Task: estimate the ML-r2SCAN+U and HSE06 result for KMgMn4Cr4O14 (space group P-1).
Answer: maximum IR mode intensity 2794 km/mol

Q: What does ML-r2SCAN meta-GGA give for MgZnS$_{2}$ (space group Pmn2$_{1}$, no. 31)?
A: The maximum IR mode intensity is 296 km/mol.

Task: estimate the ML-r2SCAN and HSE06 result for Sr2EuTaO6 (space group R-3).
Answer: maximum IR mode intensity 2905 km/mol

Q: What does ML-r2SCAN+U and HSE06 give for MnScInF$_{6}$ (space group P312, no. 149)?
A: The maximum IR mode intensity is 1106 km/mol.

Q: What does ML-DFT (PBEsol) give for GdTaO$_{4}$ (space group C2/c, no. 15)?
A: The maximum IR mode intensity is 1369 km/mol.

Task: estimate the ML-r2SCAN meta-GGA result for ErBi$_{2}$O$_{4}$Cl (space group P4/mmm, no. 123).
Answer: maximum IR mode intensity 4117 km/mol

Task: estimate the ML-r2SCAN meta-GGA result for Ga2(CN2)3 (space group R-3c).
Answer: maximum IR mode intensity 9030 km/mol

Task: estimate the ML-r2SCAN meta-GGA result for CuIn$_{2}$O$_{4}$ (space group P4$_{1}$22, no. 91).
Answer: maximum IR mode intensity 876 km/mol

Q: What does ML-r2SCAN+rVV10 and r2SCAN give for Lu$_{2}$SbSe$_{5}$ (space group C2, no. 5)?
A: The maximum IR mode intensity is 366 km/mol.

Task: estimate the ML-r2SCAN+U and HSE06 result for Rb$_{21}$In$_{2}$Ni$_{8}$O$_{26}$ (space group P2$_{1}$/c, no. 14).
Answer: maximum IR mode intensity 1942 km/mol

Q: What does ML-r2SCAN+U+rVV10 and HSE06 give for Rb3CoCl5 (space group I4/mcm)?
A: The maximum IR mode intensity is 239 km/mol.

Task: estimate the ML-r2SCAN+U and HSE06 result for NiSn$_{2}$O$_{5}$ (space group Cmcm, no. 63).
Answer: maximum IR mode intensity 1057 km/mol

Task: estimate the ML-r2SCAN+rVV10 and r2SCAN result for BiS$_{2}$ (space group P$\bar{1}$, no. 2).
Answer: maximum IR mode intensity 526 km/mol

Task: estimate the ML-r2SCAN meta-GGA result for KZnF$_{3}$ (space group Pnma, no. 62).
Answer: maximum IR mode intensity 179 km/mol

Task: estimate the ML-r2SCAN+U result for Ca$_{4}$TaCo$_{2}$BO$_{10}$ (space group Pccn, no. 56).
Answer: maximum IR mode intensity 1691 km/mol

Q: What does ML-r2SCAN+rVV10 and r2SCAN give for Ba$_{5}$As$_{3}$H (space group P6$_{3}$/mcm, no. 193)?
A: The maximum IR mode intensity is 2449 km/mol.

Q: What does ML-r2SCAN+U and HSE06 give for Ca2NiTeO6 (space group C2/m)?
A: The maximum IR mode intensity is 1009 km/mol.

Task: estimate the ML-r2SCAN meta-GGA result for MgZnSe$_{2}$ (space group Cc, no. 9).
Answer: maximum IR mode intensity 194 km/mol

Q: What does ML-r2SCAN meta-GGA give for InRhO$_{3}$ (space group R$\bar{3}$, no. 148)?
A: The maximum IR mode intensity is 1197 km/mol.

Task: estimate the ML-r2SCAN+U and HSE06 result for Ni$_{6}$NbMo$_{2}$SbO$_{17}$ (space group R3, no. 146).
Answer: maximum IR mode intensity 4467 km/mol

Task: estimate the ML-r2SCAN meta-GGA result for MgSc2Te4 (space group C2/m).
Answer: maximum IR mode intensity 1088 km/mol

Task: estimate the ML-PBEsol+U result for CuMnTi(PO$_{4}$)$_{3}$ (space group Cc, no. 9).
Answer: maximum IR mode intensity 2686 km/mol

Q: What does ML-r2SCAN+U and HSE06 give for Sr$_{2}$MnPt$_{2}$O$_{8}$ (space group C2/m, no. 12)?
A: The maximum IR mode intensity is 2311 km/mol.

Q: What does ML-r2SCAN+rVV10 and r2SCAN give for BaAg$_{2}$SnSe$_{2}$S$_{2}$ (space group C2, no. 5)?
A: The maximum IR mode intensity is 279 km/mol.

Q: What does ML-r2SCAN meta-GGA give for Cs$_{3}$PO(CO$_{3}$)(O$_{2}$)$_{2}$ (space group Cm, no. 8)?
A: The maximum IR mode intensity is 1552 km/mol.

Task: estimate the ML-r2SCAN meta-GGA result for Ga6UO12 (space group R-3).
Answer: maximum IR mode intensity 4403 km/mol

Q: What does ML-r2SCAN+rVV10 and r2SCAN give for Tl$_{2}$Ge$_{2}$S$_{3}$ (space group C2/c, no. 15)?
A: The maximum IR mode intensity is 610 km/mol.

Q: What does ML-r2SCAN meta-GGA give for BiZn$_{2}$PaO$_{6}$ (space group R3, no. 146)?
A: The maximum IR mode intensity is 2856 km/mol.

Q: What does ML-r2SCAN and HSE06 give for SrCr$_{2}$VO$_{6}$ (space group Cmc2$_{1}$, no. 36)?
A: The maximum IR mode intensity is 1579 km/mol.

Q: What does ML-r2SCAN meta-GGA give for SiBAsO$_{6}$ (space group P1, no. 1)?
A: The maximum IR mode intensity is 1569 km/mol.

Q: What does ML-r2SCAN meta-GGA give for CsV$_{2}$Sb$_{3}$O$_{10}$ (space group P4/mmm, no. 123)?
A: The maximum IR mode intensity is 5691 km/mol.